Estimated by a model fitted to DFT

| Formula | Functional | Remark | Result |
|---|---|---|---|
| Pt(111) bonded to HfSi(111) | estimated r²SCAN+rVV10 | this method has passed no lab check, and failed one on pairs that react | ideal work of separation (W_sep) 4.49 J/m² |
| tetragonal ZrO2(100)/SrZnF4(001) junction | estimated r²SCAN+rVV10 | - | separation work 1.4 J/m² |
| P21/m ZrTe3(001) on Cmcm Fe3Al2Si4(010) | estimated r²SCAN+rVV10 | - | separation work 1.43 J/m² |
| Pm-3n Nb3Sn(111) on C2/c LuNbO4(22-1) | estimated r²SCAN+rVV10 | this method failed a lab check: work of separation | separation work 1.74 J/m² |
| Mo(110) bonded to Ca-terminated CaTiO3(010) | estimated r²SCAN+rVV10 | this method failed a lab check: a work of adhesion's change between two substrates | ideal work of separation (W_sep) 1.36 J/m² |
| bcc W(100)/YH2(111) junction | estimated r²SCAN+rVV10 | - | separation work 3.02 J/m² |
| Sc(0001) bonded to TaB(111) | estimated r²SCAN+rVV10 | this method has passed no lab check, and failed one on pairs that react | ideal work of separation (W_sep) 4.12 J/m² |
| P-3m1 MgI2(0001) on Fm-3m K2SiF6(111) | estimated r²SCAN+rVV10 | - | separation work 0.16 J/m² |